Crystal  Space group  Theory  Result
Ca3Se2SO12  P21  ML-r²SCAN, quasi-harmonic to first order  mean linear thermal expansion coefficient at room temperature from r2SCAN 15.0 ppm/K
orthorhombic Ga4V3Nb3GeP  No. 38  ML-r²SCAN+rVV10, quasi-harmonic to first order  mean linear thermal expansion coefficient at room temperature from r2SCAN 8.9 ppm/K
LiAl5O2N4  P2/m  ML-r2SCAN meta-GGA  mean linear CTE at room temperature 4.6 ppm/K
orthorhombic Ti3Ni2O8  No. 43  ML-r2SCAN meta-GGA  mean linear CTE at room temperature 7.9 ppm/K